ML-r²SCAN+rVV10 shifted to the HSE06 gap predicts that tetragonal Ag$_6$TaVS$_8$ (#115) has a zero-frequency electronic refractive index of 2.4.

ML-r²SCAN+rVV10 shifted to the HSE06 gap gives Cs2Pt3US6 (#69) a zero-frequency electronic refractive index of 2.4.

ML-r²SCAN shifted to the HSE06 gap gives Cu3(PO4)2 (P-1) a zero-frequency electronic refractive index of 1.8.

ML-r²SCAN+rVV10 shifted to the HSE06 gap predicts that orthorhombic C$_2$H$_6$Cl$_3$KSe (#62) has a zero-frequency electronic refractive index of 1.7.